Estimates for ideal, clean interfaces

a rhombohedral Ni3S2(21-31)/hexagonal Re(0001) junction was studied in estimated r2SCAN+rVV10, where its work of separation W_sep equals 2.65 J m-2. B-terminated MgB2(0001) with a La(111) overlayer was studied in estimated r2SCAN+rVV10 (remark: this method has passed no lab check, and failed one on pairs that react), where its work of separation W_sep equals 4.39 J m-2. a hexagonal C(0001)/hexagonal Re(10-10) junction was studied in estimated r2SCAN+rVV10, where its work of separation W_sep equals 0.79 J m-2. Within estimated r2SCAN+rVV10, a cubic PtAl(110)/cubic Pd(111) junction is found to have a work of separation W_sep of 3.79 J m-2. Within estimated r2SCAN+rVV10, a rhombohedral LiPb(11-20)/tetragonal CuAlS2(110) junction (remark: this method failed a lab check: work of separation) is found to have a work of separation W_sep of 0.66 J m-2. Within estimated r2SCAN+rVV10, a hexagonal V2GaC(10-10)/trigonal CuScS2(11-20) junction (remark: this method failed a lab check: work of separation) is found to have a work of separation W_sep of 1.03 J m-2. Fddd Ag2SeO4(111) on I4/mmm CaO2(001) was studied in estimated r2SCAN+rVV10, where its work of separation W_sep equals 0.57 J m-2. a tetragonal LaCuOS(001)/orthorhombic Te2SO7(010) junction was studied in estimated r2SCAN+rVV10, where its work of separation W_sep equals 0.26 J m-2. Within estimated r2SCAN+rVV10, Tl(0001) on B-ended MoB2(0001) (rhombohedral MoB2 structure) (remark: this method has passed no lab check, and failed one on pairs that react) is found to have a work of separation W_sep of 1.53 J m-2. Within estimated r2SCAN+rVV10, NbN(110) with a Pt(111) overlayer (remark: this method has passed no lab check, and failed one on pairs that react) is found to have a work of separation W_sep of 4.32 J m-2. a cubic Li(110)/orthorhombic TiGe2(001) junction was studied in estimated r2SCAN+rVV10, where its work of separation W_sep equals 1.68 J m-2. Within estimated r2SCAN+rVV10, a tetragonal Nb4O5(101)/tetragonal TaAs(001) junction is found to have a work of separation W_sep of 3.1 J m-2. Within estimated r2SCAN+rVV10, I-42d AgInTe2(110) on F-43m DyNiSb(110) is found to have a work of separation W_sep of 1.35 J m-2. a monoclinic Nb2O5(100)/tetragonal Ca3BN3(110) junction was studied in estimated r2SCAN+rVV10, where its work of separation W_sep equals 1.57 J m-2. P63/mmc MnBi(10-10) on I4/mcm Nb5Si3(110) was studied in estimated r2SCAN+rVV10, where its work of separation W_sep equals 2.21 J m-2. Within estimated r2SCAN+rVV10, a hexagonal Ti2AlN(0001)/trigonal TiTe2(0001) junction is found to have a work of separation W_sep of 2.25 J m-2. Within estimated r2SCAN+rVV10, a cubic VTc(111)/cubic LaSe(100) junction is found to have a work of separation W_sep of 2.18 J m-2. a hexagonal Zr5Al3C(10-10)/cubic RbGeI3(110) junction was studied in estimated r2SCAN+rVV10 (remark: this method failed a lab check: work of separation), where its work of separation W_sep equals 1.23 J m-2. a tetragonal TiAl(110)/hexagonal AlB2(0001) junction was studied in estimated r2SCAN+rVV10, where its work of separation W_sep equals 3.93 J m-2. a tetragonal Sr2Nb5O9(001)/cubic ZnSe(110) junction was studied in estimated r2SCAN+rVV10 (remark: this method failed a lab check: work of separation), where its work of separation W_sep equals 0.78 J m-2. Within estimated r2SCAN+rVV10, a cubic HfB12(110)/rhombohedral RbHoSe2(10-14) junction (remark: this method failed a lab check: work of separation) is found to have a work of separation W_sep of 1.31 J m-2. a tetragonal Mn2Au(110)/tetragonal MoO2(101) junction was studied in estimated r2SCAN+rVV10, where its work of separation W_sep equals 2.17 J m-2. a hexagonal NbB2(0001)/hexagonal Ba4Ta2O9(0001) junction was studied in estimated r2SCAN+rVV10 (remark: this method failed a lab check: work of separation), where its work of separation W_sep equals 0.63 J m-2. Cd(0001) on Ti-ended Ti2AlC(0001) (211 MAX structure) was studied in estimated r2SCAN+rVV10 (remark: this method has passed no lab check, and failed one on pairs that react), where its work of separation W_sep equals 3.11 J m-2. an orthorhombic HfGeTe4(010)/tetragonal CuGaSe2(110) junction was studied in estimated r2SCAN+rVV10, where its work of separation W_sep equals 0.29 J m-2. a cubic NiAl(111)/rhombohedral Ba2BiSbO6(0001) junction was studied in estimated r2SCAN+rVV10 (remark: this method failed a lab check: work of separation), where its work of separation W_sep equals 1.16 J m-2. a cubic ZrC(100)/cubic NdSe(100) junction was studied in estimated r2SCAN+rVV10, where its work of separation W_sep equals 1.3 J m-2. Within estimated r2SCAN+rVV10, a cubic NdPt2(111)/hexagonal BeO(0001)B junction (remark: this method failed a lab check: work of separation) is found to have a work of separation W_sep of 2.54 J m-2. Within estimated r2SCAN+rVV10, a rhombohedral LaAlO3(01-12)/tetragonal WO3(001) junction is found to have a work of separation W_sep of 2.28 J m-2. a cubic NiAl(110)/cubic LaZn(100) junction was studied in estimated r2SCAN+rVV10, where its work of separation W_sep equals 2.5 J m-2. a cubic Bi2Ru2O7(100)/rhombohedral Ga2O3(01-12) junction was studied in estimated r2SCAN+rVV10 (remark: this method failed a lab check: work of separation), where its work of separation W_sep equals 1.53 J m-2. a trigonal Ta2C(10-10)/hexagonal Co(0001) junction was studied in estimated r2SCAN+rVV10, where its work of separation W_sep equals 5.2 J m-2.